crystal, symmetry, method, remark, result
Rb2Na3TlBr6, C2/m, ML-r²SCAN+rVV10, -, hole eff. mass 2.55 m_e
Ba4Hf11O26, P1, ML-r²SCANh, without LO-TO splitting, ω_max(Γ) 793 cm⁻¹